## lutetium aluminum barium oxide glass (Lu0.54Al0.26Ba0.2O1.4)
ML-r2SCAN+rVV10 results
remark: a learned potential made the glass
Young's modulus: 90 GPa